formula & space group & functional & Δn \\
\hline
triclinic Mn$_{2}$Re$_{4}$Sn$_{2}$TeO$_{18}$ & P$\bar{1}$ & ML-HSE06 & 0.217 \\
orthorhombic La$_{2}$CdO$_{4}$ & Cmce & ML-PBE0, of the electrons alone, at long wavelengths & 0.069 \\
Ba2CeO4 & Pbam & ML-r2SCAN & 0.122 \\
orthorhombic Pb$_{4}$OF$_{6}$ & P2$_{1}$2$_{1}$2$_{1}$ & ML-r2SCAN & 0.028 \\
tetragonal Ti$_{2}$Mn$_{2}$SiMoO$_{12}$ & I$\bar{4}$ & ML-r2SCAN+U and HSE06 & 0.172 \\
GeSe & Pmn21 & ML-r2SCAN and r2SCAN+rVV10 & 0.635 \\
orthorhombic Ti$_{2}$Be$_{3}$SiO$_{9}$ & Fmm2 & ML-r2SCANh, of the electrons alone, at long wavelengths & 0.079 \\
tetragonal AlCrGa$_{2}$P$_{2}$O$_{9}$ & P4/mmm & ML-HSE06 & 0.027 \\
rhombohedral Na$_{2}$ZnSn$_{2}$O$_{6}$ & R$\bar{3}$m & ML-r2SCAN & 0.259 \\
orthorhombic CaGe$_{2}$O$_{5}$ & Cmce & ML-r2SCAN & 0.052 \\
cubic Na$_{3}$AgSb$_{4}$O$_{12}$ & Im$\bar{3}$ & ML-HSE06, of the electrons alone, at long wavelengths & 0.002 \\
orthorhombic Gd$_{3}$O$_{4}$Cl & Cmcm & ML-r2SCAN & 0.031 \\
BaScAlO4 & Pnma & ML-HSE06, of the electrons alone, at long wavelengths & 0.031 \\
monoclinic Pt$_{31}$GeS$_{32}$ & Cm & ML-r2SCANh, of the electrons alone, at long wavelengths & 0.319 \\
triclinic Lu$_{3}$CuO$_{6}$ & P$\bar{1}$ & ML-HSE06 & 0.420 \\
BaSrMo4O14 & P1 & ML-HSE06 & 0.077 \\